Machine-learning estimates for known or invented materials (not calculations)

## Hf3As2O9 (C2/c, monoclinic)
ML-r2SCAN+U and HSE06 results
refractive index: 1.97

## Mn(Br2H5)2(SO4)2 (P-1, triclinic)
ML-r2SCAN+U+rVV10 and HSE06 results
refractive index: 1.656

## Pr2Eu3Nb5O20 (P-1, triclinic)
ML-HSE results
refractive index: 2.14

## LiAs3O8 (C2/m)
ML-r²SCAN results
refractive index: 1.92

## Na6V4Ga3B3O22 (I-4, tetragonal)
ML-r2SCAN and HSE06 results
refractive index: 1.70

## Lu2TmYO6 (P2_1/c, monoclinic)
ML-HSE06, of the electrons alone, at long wavelengths results
refractive index: 1.94

## BaSrLi10Si4P10 (Immm, orthorhombic)
ML-HSE results
refractive index: 2.66

## CaCuO2 (I4_1/amd, tetragonal)
ML-HSE results
refractive index: 2.13

## GaCrO3 (C2/m, monoclinic)
ML-HSE results
refractive index: 2.01

## RbInS2 (Immm)
ML-HSE results
refractive index: 2.06

## Li4Cu2Sn4S7 (P-1)
ML-HSE06+D3, of the electrons alone, at long wavelengths results
refractive index: 2.79

## CsLaSe2 (R-3m, rhombohedral)
ML-HSE results
refractive index: 2.17

## Pr(HF)(AlF4)2F (P21/m)
ML-HSE results
refractive index: 1.424

## Ca3SO6 (R-3, rhombohedral)
ML-HSE results
refractive index: 1.72

## Li3Lu4Ti2NbO13 (Pnma, orthorhombic)
ML-HSE results
refractive index: 2.04

## Fr2Sc4O7 (P2_1/c, monoclinic)
ML-r2SCAN+rVV10 and HSE06 results
refractive index: 1.93